Q: What does ML-HSE give for CaAg2Sn (Pmmn)?
A: The estimated band gap is 0.0 eV.

Task: estimate the ML-DD-RSH-CAM with spin-orbit coupling result for Cd₄OSeTe₂ (#29).
Answer: estimated band gap 1.2 eV